Machine-learning estimates, not calculations

{"compound": "ZrSiO4", "space_group": "I41/amd", "system": "C migration by the vacancy mechanism, zircon-type, on O's site, paired with a vacancy of O, charge -2", "method": "ML-estimated r2SCAN", "migration barrier [eV]": 3.91}